Estimates, from a fitted model

# ML-estimated lattice thermal conductivity [W/(m K)]; ML-estimated Debye characteristic temperature [K]; ML-estimated formation energy [eV/atom]; ML-estimated heat conductivity [W/(m K)]
Pb0.99Ta0.01Se is 1.73 160 -0.50 1.71
BiAl0.75Ga0.25Cl6 is 0.483 160 -1.33 0.57
PbZn4Se7 is 1.84 210 -0.59 1.14
Pb0.74Sn0.26O is 2.56 190 -1.27 2.29
Ni3Os is 11.3 420 0.05 48.5
Ag2GeHgSe4 is 0.233 160 -0.23 0.433
In0.25Ga0.75As is 15.0 310 -0.37 10.4
Ca0.81Yb0.19Sb2 is 0.99 210 -0.68 7.0
As7Ni12Sm2 is 2.70 350 -0.58 4.23
Al2MgTe is 2.97 280 -0.40 12.3
As4Fe is 9.8 430 -0.18 5.6
CsEuGeS4 is 1.00 180 -1.40 1.17
Sr3Al2As3.92P0.08 is 1.43 270 -1.08 1.65
Nb0.81Co0.94Ru0.06Sb is 3.30 350 -0.34 4.88
Cu0.89Ge2.6P2.35Sb0.15 is 6.4 370 -0.11 3.82
S6Ti2Zr is 2.27 310 -1.53 4.32